Pb3TiO5 (space group #59) | ML-DFT (r2SCAN) | cohesive energy Ec: 4.96 eV per atom